Neither calculated nor measured, every value below is a machine-learned model's estimate of what the named method would find. Some random noise has been added.

The ML-r2SCAN result for the work of separation (relaxed separated slabs minus the joined interface, per unit area, with the impurity on its preferred side) of SrO(001) covered first with 3/4 ML of zirconium and then with Au(111) (remark: not checked against measurements) is 1.4 J m⁻².
The value we adopt for the ML-r2SCAN relaxed work of separation (cost per unit area of detaching the film, with the impurity on the more favourable face) of Ag(001) deposited over 3/4 ML of chlorine on Ta-terminated Ta<sub>2</sub>B(001) (remark: not checked against measurements) is 0.03 J m⁻².
For Zn(0001) on Ta<sub>2</sub>C(01-12) with nitrogen at 2.2 atoms per nm² trapped beneath the film (remark: not checked against measurements), the relaxed separation work expected from ML-r2SCAN is 2.24 J m⁻².
Estimated film-substrate work of separation (including relaxation, with the impurity remaining on the surface where it is more stable) for the interface between W(110) and Ta-terminated tungsten carbide-type TaN(10-12) containing fluorine at 0.58 monolayer coverage (remark: this method has passed no lab check, and failed one on pairs that react) (ML-r2SCAN+rVV10): about 1.7 J m⁻².
Method: ML-r2SCAN; property: relaxed adhesion energy (work per area to split the interface, minimized over which surface keeps the impurity); structure: the In(101)/polar orthorhombic hafnia-type HfO<sub>2</sub>(100) interface with oxygen at a coverage of 0.38 ML (remark: not checked against measurements); value: about 1.5 J m⁻².
Here the interfacial work of separation for an overlayer of Sb(0001) on C-terminated W<sub>2</sub>C(110) with 5.0e14 atoms/cm² of fluorine at the buried interface (remark: this method has passed no lab check, and failed one on pairs that react) is given by ML-r2SCAN+rVV10 as 0.4 J m⁻².
For Cr(110) in contact with rock salt-type TaN(001) across an interface containing 3.5 atoms/nm² of oxygen (remark: not checked against measurements), the work of separation expected from ML-r2SCAN is 2.8 J m⁻².
If ML-r2SCAN+rVV10 is used for W-terminated WC(0001) coated with Os(0001), with nitrogen at 2/3 monolayer coverage at the boundary (remark: this method has passed no lab check, and failed one on pairs that react), the resulting work of separation (relaxed separated slabs minus the joined interface, per unit area, with the impurity on its preferred side) is 3.5 J m⁻².
When the Na(110)/baddeleyite-type ZrO<sub>2</sub>(111) interface with 5.1e14 magnesium atoms per square centimetre (remark: not checked against measurements) is treated with ML-r2SCAN, the relaxed work of separation (impurity left on the energetically preferred surface) is 0.57 J m⁻².
We consider the Pd(111)-on-OsO<sub>2</sub>(110) interface carrying 2/3 ML of oxygen (remark: this method has passed no lab check, and failed one on pairs that react), for which the ML-r2SCAN+rVV10 impurity-modified work of separation is 2.22 J m⁻².
The ML-r2SCAN number for the relaxed adhesion energy (work per area to split the interface, minimized over which surface keeps the impurity) of a film of Mg(0001) on Mo<sub>2</sub>C(111) with 9.2 atoms of nitrogen per square nanometre at the interface (remark: not checked against measurements) is 2.48 J m⁻².
According to ML-r2SCAN+rVV10, the relaxed interfacial work of separation for an interface holding an amount of oxygen equivalent to 0.44 ML between CuAu(101) and WSi<sub>2</sub>(101) (remark: this method has passed no lab check, and failed one on pairs that react) equals 1.6 J m⁻².
The relaxed work of separation (cost per unit area of detaching the film, with the impurity on the more favourable face) that ML-r2SCAN assigns to Ga-terminated Ti<sub>2</sub>GaC(0001) covered first with oxygen impurities at 8.2e14 cm⁻² and then with Sn(100) (remark: not checked against measurements) is 0.0 J m⁻².
For the Ti(0001)/TiB(210) boundary decorated with hydrogen at an areal density of 2.6 nm^-2 (remark: this method has passed no lab check, and failed one on pairs that react), the interfacial work of separation at the ML-r2SCAN+rVV10 level of theory is 4.06 J m⁻².
Evaluating the impurity-modified work of separation for Sn(100) on Nb-terminated Nb<sub>2</sub>AlC(0001) with an amount of carbon equivalent to 0.90 ML where the two meet (remark: not checked against measurements) with ML-r2SCAN gives about 1.7 J m⁻².
For the interfacial work of separation of an overlayer of Ru(0001) on baddeleyite-type HfO<sub>2</sub>(111) with a sheet density of 1.3e15 phosphorus atoms per cm² at the buried interface (remark: this method failed a lab check: a work of adhesion's change between two substrates), ML-r2SCAN+rVV10 yields 0.99 J m⁻².
Turning to Sn(100) on SnO<sub>2</sub>(101) with 4.6e14 magnesium atoms per square centimetre where the two meet (remark: this method failed a lab check: a work of adhesion's change between two substrates), the ML-r2SCAN+rVV10 relaxed work of separation (impurity left on the energetically preferred surface) amounts to about 0.7 J m⁻².
Entry for the Sn(100)/Ta-terminated Ta<sub>2</sub>N(0001) interface after the addition of 1/4 ML of chlorine (remark: this method has passed no lab check, and failed one on pairs that react): ML-r2SCAN+rVV10 work of adhesion (energy per area to part the interface into relaxed surfaces, leaving the impurity where the energy is lower) = 2.4 J m⁻².
